crystal, symmetry, method, modulus of elasticity in shear [GPa]
Ti2Mo10Y3Mn, R-3m, ML-r²SCAN, 55